Estimated by a model fitted to DFT

Compound & Symmetry & System & Theory & Remark & Result \\
\hline
zinc-blende GaAs & F-43m & Re on Ga's site next to interstitial vanadium (V, which isn't a vacancy) & ML-estimated HSE06 & shallow levels aren't counted & transition level ε(0/−) measured from the VBM 1.2 eV \\
bulk 2H-MoS2 & - & nearest-neighbour configuration of substitutional Nb on the Mo site and As substituting for Mo & surrogate HSE06 & shallow levels aren't counted & energy of the -1/-2 transition above the valence band top 0.72 eV \\
bixbyite In2O3 & - & N on O's site next to interstitial Be & ML-HSE06 & shallow levels aren't counted & +3/+1 level relative to the VBM 0.78 eV \\
hafnon, HfSiO4 & - & Be on Hf's site next to N on O's site & ML-HSE06 & shallow levels aren't counted & ε(+5/+4) referenced to the valence band edge 0.47 eV \\